Estimates, from a fitted model

# ML-estimated enthalpy of formation from the elements [eV atom⁻¹]; ML-estimated melting temperature [K]
Cl2O5 -0.03, 240
Ca3 Ge8 N2 O16 -2.12, 1500
Ba1 Co2 0.14, 1100
Cl1 Ga1 O1 -1.89, 1000
Ba5 Fe4 (space group Cmce, No. 64) 0.14, 750
As1 Br3 F6 -1.35, 300
Ba1 H3 Rb1 -0.47, 950
Ce1 Sn5 (space group P6/mmm, No. 191) -0.39, 1000
Br2 O5 0.03, 380
AgGe2 0.10, 710
Li1 Se2 -0.66, 750
Ag9 S5 Tl1 -0.14, 990
Fe3 Ir1 Na6 O15 -1.36, 840
As2 O10 Si2 Sr1 -2.46, 1400
Mn3.7Mg0.3N0.8 -0.26, 1400
F1 O1 Tm1 (space group R-3m, No. 166) -4.23, 2400
Rb2NaLi2ErH8 -0.43, 800
SrI2·2H2O -1.37, 650
RhC2 0.32, 1600
Ce0.4Ho0.6 -0.06, 1300
BiS0.9Se0.1I -0.40, 810
Ag2 Au1 Br2 I4 Li1 -0.51, 600
Y2Hf4O11 -3.90, 2700
Rb2SiCl6 -1.86, 720